Neural-network predictions for real and hypothetical materials.

Calculations on triclinic B3GaLa3NiS10 [P1] (T = 300 K) with ML-DFT (r2SCAN) yield an isotopically pure lattice thermal conductivity of 1.4 W/(m K).

With ML-DFT (r2SCAN), we obtain for orthorhombic Cu2GeMg (010) [Pnma] a surface energy of 1.0 J/m2.